Learned estimates of DFT results for materials that may not exist

Compound	Space group	Theory	Result
ZnBe₂Ti₄B₄	Cmmm	ML-GGA-PBEsol	bulk modulus K 181 GPa
intermetallic Ni<sub>2</sub>Mo<sub>6</sub>PdAu	C2/m	ML-r²SCAN	ΔH<sub>f</sub> 0.05 eV per atom
(10-1) AlB<sub>2</sub>GaO<sub>6</sub> surface	P2<sub>1</sub>/c	ML-r²SCAN	ionization potential 7.68 eV
Cu(Cr) alloy at 400 K	-	ML-r²SCAN	grain boundary segregation free energy -0.32 eV